Machine-learning estimates, not calculations

- lanthanum bismuthide (100) [Fm-3m] deposited on scandium disilicate (010) [C2/m]: ML-predicted r²SCAN+rVV10 (remark: this method failed a lab check: work of separation) work of separation per unit area 0.84 J/m2
- rhodium(111) [Fm-3m] deposited on calcium stannate (0001) [R-3]: ML-predicted r²SCAN+rVV10 (remark: this method failed a lab check: work of separation) work of separation per unit area 0.87 J/m2
- niobium-germanium(100) [Pm-3n] deposited on Ti5Te4(110) [I4/m]: ML-predicted r²SCAN+rVV10 work of separation per unit area 1.79 J/m2
- Zr5Ge3(10-10) [P6_3/mcm] deposited on strontium titanate (110) [Pm-3m]: ML-predicted r²SCAN+rVV10 (remark: this method failed a lab check: work of separation) work of separation per unit area 2.59 J/m2
- P41212 SiO2(100) on I-42d CaGeN2(110): ML-predicted r²SCAN+rVV10 work of separation per unit area 2.32 J/m2
- gold(110) [Fm-3m] deposited on TmIn3(110) [Pm-3m]: ML-predicted r²SCAN+rVV10 work of separation per unit area 2.62 J/m2
- P-421m BaSe3(100) on Fm-3m GeTe(111): ML-predicted r²SCAN+rVV10 work of separation per unit area 0.55 J/m2
- Im-3m Mo(100) on I41/amd Zr9S2(001): ML-predicted r²SCAN+rVV10 work of separation per unit area 4.96 J/m2
- HoHg(100) [Pm-3m] deposited on potassium bromate (11-20) [R3m]: ML-predicted r²SCAN+rVV10 (remark: this method failed a lab check: work of separation) work of separation per unit area 5.46 J/m2
- I41md TaAs(001) on F-43m BAs(110): ML-predicted r²SCAN+rVV10 (remark: this method failed a lab check: work of separation) work of separation per unit area 3.48 J/m2
- zinc pyrovanadate (021) [C2/m] deposited on protactinium oxytribromide (10-1) [C2/m]: ML-predicted r²SCAN+rVV10 work of separation per unit area 0.24 J/m2
- Mo(110) on CaF2(110) (fluorite structure): ML-predicted r²SCAN+rVV10 (remark: this method failed a lab check: a work of adhesion's change between two substrates) interface separation energy 0.66 J/m2
- ZrPtGe(100) [Pnma] deposited on SrTl(110) [Pm-3m]: ML-predicted r²SCAN+rVV10 work of separation per unit area 2 J/m2
- tantalum monoboride (010) [Cmcm] deposited on CuAl(10-1) [C2/m]: ML-predicted r²SCAN+rVV10 work of separation per unit area 4.13 J/m2
- P-6m2 MoC(11-20) on Cmcm DyCl3(010): ML-predicted r²SCAN+rVV10 (remark: this method failed a lab check: work of separation) work of separation per unit area 0.73 J/m2
- P63/mmc Ti(0001) on Pa-3 MgTe2(100): ML-predicted r²SCAN+rVV10 (remark: this method failed a lab check: work of separation) work of separation per unit area 2.48 J/m2